ML-DFT-r2SCAN predicts that the Fe3Ga4Mn2Sc30As6(30-1) surface (P2_1/m) has a ΔE_N* (r2SCAN) of -3.2 eV.
ML-DFT-r2SCAN predicts that SnZn11O8Se4 (P1) has an optical dielectric constant calculated with r2SCAN of 5.8.
ML-r2SCAN with HSE06 band edges predicts that the point defect N_O in yttrium niobate (C2/c) (under the most favorable growth conditions for the defect) (remark: further charges may be stable) has an energy of defect formation with the Fermi level at the gap centre of 1.8 eV.
ML-r2SCAN with HSE06's shift predicts that amorphous SnInZnWOx (Sn:In:Zn:W = 42:27:23:8) (remark: a learned potential made the glass; this method failed a lab check) has a predicted Tauc gap of 2.7 eV.
an ML model of a learned potential gives amorphous Si-Al-O-N (cation ratio Si:Al = 52:48, N/(N+O) = 0.26) a mass density ρm of 2.7 g/cm3.
ML-r2SCAN+rVV10 predicts that 1L MoSe2/TiS2 has an unrelaxed work of separation W_sep of 0.3 J/m^2.
ML-r2SCAN+U predicts that BaYCoO4 (P4/nnc) (at 300 K) has an isotopically pure lattice thermal conductivity of 6 W m-1 K-1.
ML-PBEsol+SOC predicts that Ta2Sb (P-3m1) has a room-temperature resistivity of 35 micro-ohm cm.
ML-r2SCAN+rVV10 gives Pb7TeCl12 (R-3) a formation energy from the elements of -1.3 eV per atom.
ML-DFT-r2SCAN predicts that YThCo15Re2Te12 (P4/mbm) has a formation energy from the elements of -0.1 eV per atom.
ML-HSEsol gives Pb3Li2Br8 (P-1) a formation energy from the elements of -1.2 eV per atom.
ML-DFT-r2SCAN predicts that RuSnYO6 (P312) (at a temperature of 300 K) has an isotopically pure lattice thermal conductivity of 10 W m-1 K-1.
ML-DFT-r2SCAN gives Pt5Ga3 on CdZnTe2(001) an interface energy per unit area of 0.7 J/m^2.
ML-r2SCAN+rVV10 with HSE06 band edges predicts that an orthorhombic YAlO3(100)/tetragonal SrMoO4(101) junction has a valence band offset ΔEv (positive if lower in SrMoO4) of 0.9 eV.
ML-r2SCAN+rVV10 predicts that Si2Se (P21212) (temperature: 300) has an isotopically pure average lattice thermal conductivity at room temperature (r2SCAN, BTE) of 14 W m-1 K-1.
ML-DFT-r2SCAN gives amorphous As31Ge34Se35 (remark: a learned potential made the glass) a total dielectric constant (electronic + ionic) of 16.
ML-DFT-r2SCAN gives Sn3Ba on top of a-HfO2 (remark: a learned potential made the glass) an unrelaxed work of separation of 1.4 J/m^2.
ML-DFT-r2SCAN gives Ca4SbTi3 (Pbcm) an intraband plasma frequency of 1.3 eV.
ML-r2SCAN+rVV10 predicts that amorphous Hf-Si-Al-O-N (cation ratio Hf:Si:Al = 73:16:11, N/(N+O) = 0.5) (remark: a learned potential made the glass) has a material density of 8.5 g/cm3.
ML-DFT-r2SCAN gives the LiMn3Th2(0001) surface (R-3m) a work function of 3.0 eV.
ML-DFT-r2SCAN predicts that the TlNa2Cl3(010) surface (Pmc2_1) has an E_vac − E_VBM of 6.1 eV.
ML-DFT-r2SCAN gives the ScNaI4(010) surface (P2/c) a surface formation energy of 0.1 J/m^2.
ML-r2SCAN+rVV10 predicts that Si10H10Cu3B4O12 (P2_1/c) has a conduction-band effective mass of 3 m0.
ML-r2SCAN+rVV10 predicts that a bilayer of Ti5P2Te4 (remark: this method failed a lab check) has a work of separation of 0.38 J/m^2.
ML-r2SCAN+rVV10 with HSE06 band edges predicts that monolayer InSe on Cd(10-10) (remark: this method failed a lab check) has an n-type Schottky barrier height of 0.1 eV.
ML-r2SCAN+rVV10 predicts that the (011) surface of Ca8In17As9H2S21 (P-1) (from the bulk band edges) has an E_vac − E_VBM of 5.4 eV.
ML-DFT-r2SCAN predicts that Al3ZnSr3 (P-6m2) has a formation energy from the elements of -0.2 eV per atom.
ML-DFT-r2SCAN gives largely disordered PtY on amorphous ZrO2 (remark: a learned potential made the glass; this method failed a lab check) a metal gate effective work function of 3.5 eV.
ML-DFT-r2SCAN predicts that Cu7Y16SrO32 (Iba2) has a mh of 10 m0.
ML-r2SCAN with hybrid band edges predicts that amorphous Sm0.7Ge0.3O1N0.43 on InAlAs2 (remark: a learned potential made the glass; this method failed a lab check; 4f levels left out) has a ΔEc (Sm0.7Ge0.3O1N0.43 relative to InAlAs2) of 1.2 eV.
ML-r2SCAN+rVV10 with HSE06 band edges gives an orthorhombic LaScO3(100)/orthorhombic RuGa2(111) junction a valence band offset ΔEv (positive if lower in RuGa2) of -3.8 eV.
ML-HSEsol gives Sr4SbI5 (C2/m) a formation energy from the elements of -1.7 eV per atom.